Neural-network predictions for real and hypothetical materials (not first-principles results):

With ML-DFT-r2SCAN, we obtain for the (001) facet of MgLu2O4 (Pnma) (from the bulk band edges) an IP of 6.24 eV. With ML-r²SCAN with HSE06's shift, we obtain for amorphous Al52Sr26Si22 oxide (remark: a learned potential made the glass; this method failed a lab check) a predicted optical gap E_opt from Tauc extrapolation of 5.76 eV. Calculations on the (10-11) facet of YSc(BO3)2 (R-3) with ML-BEEF-vdW, on RPBE's structures yield a ΔE_ads of O* (DFT, BEEF-vdW) of 2.77 eV. Calculations on HfZr2Pd4Sn4 (Pm) with ML-DFT-r2SCAN yield a predicted band-gap energy of 0.00 eV. With ML-DFT-r2SCAN, we obtain for Be in Ti at 700 K a grain-boundary segregation free energy ΔG_seg of -0.38 eV. With ML-DFT-HSE06, we obtain for Sr2IrPtN (P4/mmm) a predicted band-gap energy of 0.00 eV. Calculations on the (111) facet of SeF6 (selenium(VI) fluoride) (C2/m) with ML-r²SCAN+rVV10 yield a specific surface energy of 0.10 J m⁻². Calculations on RuLa/a-Al2O3 with ML-DFT-r2SCAN (remark: a learned potential made the glass; this method failed a lab check) yield an effective metal work function of 3.31 eV.